According to ML-r2SCAN+U, triclinic Ag7Cu7Co2Ba5O15 (P1, no. 1) has an incompressibility of 71 GPa. According to ML-r2SCAN with HSE06's shift, a-Al–Si–Te–S (20 at.% Al, 24 at.% Si, 36 at.% Te and 20 at.% S) (remark: a learned potential made the glass; this method failed a lab check) has an estimated optical band gap E_g from the Tauc plot of 1.60 eV. According to ML-HSE06 hybrid DFT, the (10-2) surface of HgBe7Te8 (Pm) (from the bulk band edges) has an ionization potential of 5.24 eV. According to ML-r2SCAN meta-GGA, amorphous Si85Al15 oxynitride with 22% N (remark: a learned potential made the glass) has an energy of formation of -2.44 eV per atom. At the ML-r2SCAN meta-GGA level, the cubic BiSrCsO3 (100) surface (P213, no. 198) shows a surface energy per unit area of 0.34 J/m^2. According to ML-r2SCAN meta-GGA, the PdGa–6H-SiC(0001) interface has an interface energy per unit area of 1.75 J/m^2. According to ML-r2SCAN+rVV10, orthorhombic MgSrBr4 (Cmc21, no. 36) has an enthalpy of formation of -2.05 eV per atom. According to ML-r2SCAN meta-GGA, monoclinic SnSc2Ge (P21/m, no. 11) has a shear modulus G of 48.8 GPa. According to ML-PBEsol+U, monoclinic Mg8Bi2O11 (P2, no. 3) (remark: without LO-TO splitting) has a highest-frequency Γ mode without LO–TO splitting of 642 1/cm. At the ML-HSE06 + spin-orbit coupling level, the Al0.125Ga0.875As0.625Sb0.375/In0.5Ga0.5As0.9375P0.0625 heterojunction, strained to InP (001) (remark: this method failed a lab check) shows a conduction band lineup (In0.5Ga0.5As0.9375P0.0625 measured from Al0.125Ga0.875As0.625Sb0.375) of -0.43 eV. At the ML model of a dielectric-dependent hybrid + spin-orbit coupling level, Sr0.5Pb0.5Ti0.25Ge0.75O3/KTaO3 on K0.5Ag0.5NbO3(001) (remark: this method failed a lab check) shows a valence band lineup (Sr0.5Pb0.5Ti0.25Ge0.75O3 measured from KTaO3) of 0.92 eV. At the ML-r2SCAN meta-GGA level, amorphous niobium potassium zirconium oxide (K/(Nb+K+Zr) = 0.33, Zr/(Nb+K+Zr) = 0.13) (remark: a learned potential made the glass) shows a static k value of 15.9. According to ML-r2SCAN+U, rhombohedral WMn2CaBa4O12 (R3m, no. 160) has an effective mass of a hole (m*_h) of 6.4 m0. According to ML-r2SCAN+rVV10, amorphous Sn79Zr12Ga9 oxide (remark: a learned potential made the glass) has an E of 130 GPa. According to ML-r2SCAN+rVV10, orthorhombic Y6Ba2Te3Se3S (Pmc21, no. 26) has a plasma energy of 2.21 eV. At the ML-r2SCAN meta-GGA level, orthorhombic VNbSrO6 (Pnc2, no. 30) (temperature: 300) shows an average lattice thermal conductivity κ_L at room temperature without isotope scattering (Boltzmann transport equation, r2SCAN) of 2.38 W/m-K.